Machine-learning estimates, not calculations

With ML-HSE06 hybrid DFT, we obtain for Cu on Ga's site next to interstitial C in β-Ga2O3 [C2/m] a pairing energy (positive means attraction) for Cu_Ga′′ + C_i^{•} ⇌ (Cu_Ga–C_i)′ of 1.51 eV.

Calculations on F on O's site next to Mo on Hf's site in monoclinic HfO2 [P21/c] with ML-HSE06 hybrid DFT yield a pairing energy (positive means attraction) for F_O^{•} + Mo_Hf′′′ ⇌ (F_O–Mo_Hf)′′ of 1.09 eV.

With surrogate HSE06 hybrid DFT, we obtain for a complex of C at the Ga position and a Ga interstitial (C_Ga–Ga_i) in wurtzite GaN a pairing energy (positive means attraction) for neutral pair from neutral constituents of 4.29 eV.

Calculations on a complex of Na at the Al position and an O vacancy defect (NaAl–VO) in alpha-Al2O3 with ML-HSE06 hybrid DFT yield a pairing energy (positive means attraction) for Na_Al′′ + Vac_O^{••} ⇌ (Na_Al–Vac_O)^{×} of 3.12 eV.

With ML-HSE06 hybrid DFT, we obtain for a complex of Ga at the Si position and Nb at the C position (GaSi–NbC) in 4H-SiC a pairing energy (positive means attraction) for Ga_Si^{×} + Nb_C^{••} ⇌ (Ga_Si–Nb_C)^{••} of 1.39 eV.

With surrogate HSE06 hybrid DFT, we obtain for Te on O's site next to a vacancy of Zr in HfZrO4 [Pc] (an ordered alloy) (remark: shallow levels aren't counted) a (4-/2-) CTL above the VBM of 3.19 eV.

Calculations on a complex of As at the N position and Y at the Si position (AsN–YSi) in beta-Si3N4 [#176] with estimated HSE06 hybrid DFT (remark: shallow levels aren't counted) yield a (-/0) CTL above the VBM of 2.35 eV.

With ML-HSE06 hybrid DFT, we obtain for Mo on Al's site next to interstitial vanadium (V, which isn't a vacancy) in wurtzite AlN [P63mc] a pairing energy (positive means attraction) for neutral pair from neutral constituents of 1.82 eV.

Calculations on a complex of a Ga vacancy defect and an interstitial F atom (Vac_Ga–F_i) in zinc-blende GaAs [#216] with ML-predicted HSE06 hybrid DFT yield a pairing energy (positive means attraction) for Vac_Ga′ + F_i^{•} ⇌ (Vac_Ga–F_i)^{×} of 1.53 eV.

With ML-estimated HSE06 hybrid DFT, we obtain for a complex of an interstitial H atom and an interstitial Mn atom (H_i–Mn_i) in diamond cubic Si (remark: shallow levels aren't counted) a (0/+) CTL above the VBM of 0.67 eV.